1. amorphous Sb4Se27Si37Te32: ML-r2SCAN+rVV10 (remark: a learned potential made the glass) formation energy per atom -0.13 eV per atom
2. Bi2Te2Se (R-3m): ML-r2SCAN predicted E_gap 0.69 eV
3. ML phosphorene on a Mo(110) electrode: ML-r2SCAN+rVV10 work of adhesion W_adh for rigid separation 4.83 J/m^2
4. InGaAs (In fraction 0.875)/Al0.4375Ga0.5625As0.5Sb0.5 heterojunction, (110) orientation, at the in-plane lattice constant of GaAs0.625Sb0.375: ML-HSE06 with spin–orbit coupling (remark: this method failed a lab check) hole barrier from In0.875Ga0.125As into Al0.4375Ga0.5625As0.5Sb0.5 -0.05 eV